# Output of a DFT surrogate for materials that may not exist (not simulated directly)

Calculations on a vacancy on the Zn sublattice in Na₂ZnSnS₄ (space group Pc, monoclinic) (in the growth that favours it most) with ML-r²SCAN+rVV10 with HSE06 band edges (remark: further charges may be stable) yield a formation energy with the Fermi level at midgap of 1.74 eV. With ML-r²SCAN with HSE06 band edges, we obtain for substitutional Nb on the Sn site in zinc tin trioxide (space group R3c, rhombohedral) (in the growth that favours it most) (remark: further charges may be stable) a formation energy with the Fermi level at midgap of -0.82 eV. Calculations on Zr on Te's site in SiAsTe3 (space group R-3) (in the growth that favours it most) with ML-r²SCAN+rVV10 with HSE06 band edges (remark: further charges may be stable) yield a formation energy with the Fermi level at midgap of 3.02 eV. With ML-r²SCAN with HSE06 band edges, we obtain for substitutional N on the Se site in LiGaGe₂Se₆ (space group Cc, monoclinic) (in the growth that favours it most) (remark: further charges may be stable) a formation energy with the Fermi level at midgap of 2.17 eV. With ML-r²SCAN with HSE06 band edges, we obtain for substitutional Si on the P site in SrAgP (space group P6₃/mmc, hexagonal) (in the growth that favours it most) (remark: further charges may be stable) a formation energy with the Fermi level at midgap of -0.07 eV. With ML-r²SCAN with HSE06 band edges, we obtain for substitutional Al on the Sn site in TiSnO₄ (space group Cm, monoclinic) (in the growth that favours it most) (remark: further charges may be stable) a formation energy with the Fermi level at midgap of 0.46 eV. Calculations on a vacancy on the O sublattice in Mg₂ZnO₂S (space group Cmc2₁, orthorhombic) (in the growth that favours it most) with ML-r²SCAN with HSE06 band edges (remark: further charges may be stable) yield a formation energy with the Fermi level at midgap of 1.82 eV. Calculations on Se vacancy in Sn3TeSe2 (space group P3m1) (in the growth that favours it most) with ML-r²SCAN+rVV10 with HSE06 band edges (remark: further charges may be stable) yield a formation energy with the Fermi level at midgap of 1.48 eV. With an ML model of the study of a defect (r²SCAN+rVV10, against HSE06's band edges), we obtain for the Ag self-interstitial in Ag₂CdGeTe₃Se (space group Cm, monoclinic) (remark: further charges may be stable) a defect formation energy at mid-gap under the most favorable growth conditions of 0.65 eV. Calculations on substitutional C on the O site in Ga₃O₃(PO₄) (space group R3m, rhombohedral) (in the growth that favours it most) with ML-r²SCAN with HSE06 band edges (remark: further charges may be stable) yield a formation energy with the Fermi level at midgap of 4.18 eV. Calculations on a vacancy on the O sublattice in Nd₃AuO₆ (space group R-3, rhombohedral) (in the growth that favours it most) with ML-r²SCAN with HSE06 band edges (remark: further charges may be stable) yield a formation energy with the Fermi level at midgap of 2.17 eV. With an ML model of the study of a defect (r²SCAN, against HSE06's band edges), we obtain for interstitial H in Al₂PbO₅ (space group Cmcm, orthorhombic) (remark: further charges may be stable) a defect formation energy at mid-gap under the most favorable growth conditions of -0.09 eV. Calculations on substitutional N on the O site in zinc metagermanate (space group R3c, rhombohedral) (in the growth that favours it most) with ML-r²SCAN with HSE06 band edges (remark: further charges may be stable) yield a formation energy with the Fermi level at midgap of 2.75 eV. Calculations on substitutional Zn on the Ga site in gallium(III) phosphide (space group F-43m, cubic) with an ML model of the study of a defect (r²SCAN+rVV10, against HSE06's band edges) (remark: further charges may be stable) yield a defect formation energy at mid-gap under the most favorable growth conditions of -0.16 eV. Calculations on interstitial H in α-magnesium orthogermanate (in the growth that favours it most) with ML-r²SCAN with HSE06 band edges (remark: further charges may be stable) yield a formation energy with the Fermi level at midgap of 0.66 eV. With ML-r²SCAN with HSE06 band edges, we obtain for interstitial W in ZnWO4 (space group I41/a) (in the growth that favours it most) (remark: further charges may be stable) a formation energy with the Fermi level at midgap of 0.84 eV. Calculations on Hf on Ta's site in Li4TaNb3O12 (space group R3) with an ML model of the study of a defect (r²SCAN, against HSE06's band edges, with one trapped carrier's self-interaction removed) (remark: further charges may be stable) yield a defect formation energy at mid-gap under the most favorable growth conditions of 0.24 eV. Calculations on F on O's site in CaAlTaO5 (space group C2/c) (in the growth that favours it most) with ML-r²SCAN with HSE06 band edges (remark: further charges may be stable) yield a formation energy with the Fermi level at midgap of -0.76 eV. With ML-r²SCAN with HSE06 band edges, we obtain for substitutional Pd on the Ti site in PZT 75/25 (space group P1, triclinic) (in the growth that favours it most) (remark: further charges may be stable) a formation energy with the Fermi level at midgap of 0.61 eV. With ML-r²SCAN with HSE06 band edges, we obtain for substitutional K on the Ba site in ordered Ba₀.₂Sr₀.₈O (space group P-3m1, trigonal) (in the growth that favours it most) (remark: further charges may be stable) a formation energy with the Fermi level at midgap of -0.99 eV. Calculations on substitutional Mg on the In site in Zn₃InGaO₆ (space group R3m, rhombohedral) (in the growth that favours it most) with ML-r²SCAN with HSE06 band edges (remark: further charges may be stable) yield a formation energy with the Fermi level at midgap of 0.91 eV. With ML-r²SCAN with HSE06 band edges, we obtain for interstitial Li in Tb7LuBi3B21O48 (space group C2/m) (in the growth that favours it most) (remark: further charges may be stable) a formation energy with the Fermi level at midgap of 1.18 eV. Calculations on a Sn antisite on the Cu site in NaCuSnSe₃ (space group Pnma, orthorhombic) (in the growth that favours it most) with ML-r²SCAN with HSE06 band edges (remark: further charges may be stable) yield a formation energy with the Fermi level at midgap of 0.90 eV. With ML-r²SCAN with HSE06 band edges, we obtain for a vacancy on the O sublattice in Mn₃V(PO₄)₄ (space group Pm, monoclinic) (in the growth that favours it most) (remark: further charges may be stable) a formation energy with the Fermi level at midgap of 0.99 eV.